Machine-learning estimates, not calculations

- low quartz (SiO2), complex of C in an interstitial position and a substitutional P impurity at the Si site: estimated HSE06 (remark: shallow levels aren't counted) (3+/2+) charge transition level above the VBM 1 eV
- tungstenite (WS2) [P63/mmc, no. 194], complex of a substitutional Re impurity at the W site and a substitutional B impurity at the W site: ML-estimated HSE06 (remark: shallow levels aren't counted) (0/-) charge transition level above the VBM 0.13 eV
- zinc-blende GaP, complex of Mn in an interstitial position and K in an interstitial position: ML-HSE06 (remark: shallow levels aren't counted) (2+/+) charge transition level above the VBM 0.96 eV
- monoclinic Ga2O3, complex of an O interstitial and a substitutional N impurity at the O site: surrogate HSE06 (remark: shallow levels aren't counted) (+/0) charge transition level above the VBM 2.22 eV
- zinc-blende BAs, complex of a substitutional La impurity at the B site and a substitutional F impurity at the As site: ML-HSE06 (remark: shallow levels aren't counted) (2+/+) charge transition level above the VBM 0.27 eV
- hexagonal La2O3 [P-3m1, no. 164], complex of a substitutional Nb impurity at the La site and a substitutional Mo impurity at the La site: ML-predicted HSE06 (remark: shallow levels aren't counted) (2+/+) charge transition level above the VBM 3.71 eV
- zinc-blende SiGe [F-43m], Re on Ge's site next to interstitial O, an ordered alloy: ML-predicted HSE06 (remark: shallow levels aren't counted) (2+/+) charge transition level above the VBM 0.15 eV
- rutile SnO2, complex of Cr in an interstitial position and a substitutional La impurity at the Sn site: surrogate HSE06 (remark: shallow levels aren't counted) (2+/+) charge transition level above the VBM 1.95 eV
- 2H-WSe2 [P63/mmc, no. 194], complex of a substitutional Re impurity at the W site and a substitutional C impurity at the Se site: estimated HSE06 (remark: shallow levels aren't counted) (+/0) charge transition level above the VBM 0.03 eV
- θ-Al2O3 [C2/m, no. 12], complex of a substitutional Mo impurity at the Al site and a substitutional Mg impurity at the Al site: surrogate HSE06 (remark: shallow levels aren't counted) (-/2-) charge transition level above the VBM 6.29 eV
- bixbyite In2O3 [Ia-3, no. 206], complex of a substitutional Sr impurity at the In site and a substitutional Na impurity at the In site: surrogate HSE06 (remark: shallow levels aren't counted) (0/-) charge transition level above the VBM 1.16 eV
- monoclinic HfO2, complex of a substitutional Y impurity at the Hf site and a substitutional In impurity at the Hf site: ML-predicted HSE06 (remark: shallow levels aren't counted) (0/2-) charge transition level above the VBM 1.13 eV